Machine-learning estimates, not calculations

Within ML-estimated r2SCAN+rVV10, orthorhombic Cu2HgSiS4(110) deposited on tetragonal terbium arsenate (110) is found to have an interfacial work of separation of 0.52 J/m^2.
Within ML-estimated r2SCAN+rVV10, Fm-3m LaS(100) on C2/m Ni3Sn4(001) is found to have an interfacial work of separation of 1.71 J/m^2.
Within ML-estimated r2SCAN+rVV10, cubic PrHg(110) deposited on tetragonal trinickel phosphide (110) is found to have an interfacial work of separation of 2.5 J/m^2.
hexagonal magnesium(10-11) deposited on trigonal titanium ditelluride (0001) was studied in ML-estimated r2SCAN+rVV10, where its interfacial work of separation equals 0.86 J/m^2.
Within ML-estimated r2SCAN+rVV10, tetragonal tin dioxide (110) deposited on cubic barium magnesium tungstate (110) is found to have an interfacial work of separation of 1.04 J/m^2.
P-3m1 CaZn2P2(0001) on Fm-3m ThO2(111) was studied in ML-estimated r2SCAN+rVV10, where its interfacial work of separation equals 1.49 J/m^2.
Within ML-estimated r2SCAN+rVV10, rhombohedral LiPb(11-20) deposited on orthorhombic Ru5Si3(010) is found to have an interfacial work of separation of 2.11 J/m^2.
orthorhombic cobalt digermanide (110) deposited on cubic magnesium oxide (100) was studied in ML-estimated r2SCAN+rVV10 (remark: this method failed a lab check: work of separation), where its interfacial work of separation equals 0.81 J/m^2.
tetragonal Ti5Te4(110) deposited on tetragonal BaNb7O9(001) was studied in ML-estimated r2SCAN+rVV10, where its interfacial work of separation equals 0.54 J/m^2.
orthorhombic palladium tetrafluoride (100) deposited on hexagonal lanthanum bromide (10-10) was studied in ML-estimated r2SCAN+rVV10, where its interfacial work of separation equals 1 J/m^2.
rhombohedral trinickel diselenide (01-12) deposited on cubic yttrium dodecaboride (110) was studied in ML-estimated r2SCAN+rVV10, where its interfacial work of separation equals 1.79 J/m^2.
tantalum(110)/gallium oxide (010) (β-gallia type) was studied in ML-estimated r2SCAN+rVV10 (remark: this method failed a lab check: a work of adhesion's change between two substrates), where its interfacial work of separation equals 3.53 J/m^2.